| compound | space group | system | theory | remark | result |
|---|---|---|---|---|---|
| VNiSrTe3 | P21/m | - | ML-r²SCAN+rVV10 | - | plasma frequency ωp 1.4 eV |
| a-B0.8Ta0.2O1.7/InAlAs2 gate stack | - | - | ML-r²SCAN with hybrid band edges | a learned potential made the glass; this method failed a lab check | electron tunneling barrier 1.9 eV |
| amorphous Sb14Ga49Te37 | - | - | ML-r²SCAN+rVV10 | a learned potential made the glass | mass density (ρ) 5.5 g/cm3 |
| tetragonal BaSrTi2O6(100) [perovskite (110)]/orthorhombic YF3(010) | - | - | ML-r²SCAN+rVV10 | this method failed a lab check | work per unit area to separate the interface into two free surfaces 1.2 J m-2 |
| SnZnCu2OS3 | Cm | V_Cu⁰ defect, copper-rich environment | ML-r2SCAN | - | E_form 0.4 eV |
| MoCu6O8 | Pm-3 | - | ML-r²SCAN+U | - | modulus of rigidity 42 GPa |
| Cu2In2Se3S | C2 | I on S's site | ML-r²SCAN with HSE06 band edges | further charges may be stable | donor level (+1/0) above Ev 0.9 eV |
| InRb3OS2 | Imm2 | - | ML-PBEsol+U | - | ε_inf 3.7 |
| NbAlSrBaO6 | F-43m | Ni_i defect | an ML model of the study of a defect (r²SCAN, against HSE06's band edges, with one trapped carrier's self-interaction removed) | further charges may be stable | mid-gap defect formation energy in the most favourable chemical-potential limit 3.3 eV |
| P42/mnm IrO2(100) on P-3m1 Pd3P2S8(0001) | - | - | ML-r²SCAN+rVV10 with HSE06 band edges | this method failed a lab check | electron Schottky barrier 1.2 eV |
| BaCaPd4Si4 | P4/nmm | - | ML-r2SCAN | - | compression modulus 77 GPa |
| C34H32CuN6O6 | P-1 | - | ML-r²SCAN+rVV10 | - | average electron effective mass 21 m₀ |
| GaAgBa4S6 | P21/c | - | ML-HSE06 | - | estimated Eg 3.1 eV |
| Ga3Te2S2 | C2/m | V_Ga⁰ defect, gallium-rich environment | ML-r2SCAN | - | E_form 0.4 eV |
| AgXeF9 | I4/m | - | ML-r²SCAN+rVV10 | - | average electron effective mass 9 m₀ |
| InGaN (In fraction 0.1875)/AlGaN (Al fraction 0.1875) interface (substrate: AlN(10−10)) | - | - | ML-HSE06 + spin-orbit coupling | this method failed a lab check | VBM of In0.1875Ga0.8125N relative to Al0.1875Ga0.8125N 0.4 eV |
| PdNa2O2 | Immm | Pd_Na defect | ML-DD-RSH-CAM | further charges may be stable | acceptor level (0/−1) above Ev 3.4 eV |
| TaTe2 on SiGe(001) | - | - | ML-r2SCAN | - | interfacial energy σ 0.9 J m-2 |
| TiMgN2 | Cm | Ti_Mg–Mg_Ti double antisite, charge: 0 | ML-r2SCAN | - | antisite pair formation energy (nearby sites) 0.1 eV |
| Cs4GeS4 | P42/nmc | (001) surface, from the bulk band edges | ML-HSE06 | - | IP 4.1 eV |
| amorphous SiCN:H (29 at.% Si, 51 at.% C, 5 at.% N and 15 at.% H, ρ = 2.309 g/cm³) | - | - | ML-r²SCAN+rVV10 | a learned potential made the glass | energy of formation 0.2 eV atom⁻¹ |
| LiGaO2(010)/Sr(111) interface | - | - | ML-r²SCAN+rVV10 with HSE06 band edges | - | electron Schottky barrier 0.7 eV |
| V2CoN2 | Immm | (211) surface | ML-RPBE | - | CH3 adsorption energy (RPBE) 0.5 eV |
| Ni3Co3Ti2 | Pmmm | - | ML-r2SCAN | - | compression modulus 200 GPa |
| NiSi2(110)/1L-GaS contact | - | - | ML-r²SCAN+rVV10 | - | work per unit area to rigidly separate the interface 0.3 J m-2 |
| amorphous ZrInS (atomic ratio Zr:In:S = 54:36:10) | - | - | ML-r²SCAN+rVV10 | a learned potential made the glass | energy of formation -0.4 eV atom⁻¹ |
| TaC(100)/1L-MoSSe (Se side down) contact | - | - | ML-r²SCAN+rVV10 | - | work per unit area to rigidly separate the interface 0.6 J m-2 |
| SrCu6Al6 | I41/amd | - | ML-PBEsol | - | compression modulus 107 GPa |
| crystalline Ta3AlC4 on amorphous ZrO2 with 7 O/nm² between them | - | - | ML-r2SCAN | a learned potential made the glass; this method failed a lab check | eWF 3.8 eV |
| Bi2HgZrNa2Rb4Sb2 | P-1 | - | ML-r²SCAN+rVV10 | - | estimated Eg 1.1 eV |
| SnRb5Te3As3 | Ibam | - | ML-r2SCAN | - | compression modulus 13 GPa |
| W2OsTe4(011) surface | P1 | - | ML-r²SCAN+rVV10 | - | IP 4.7 eV |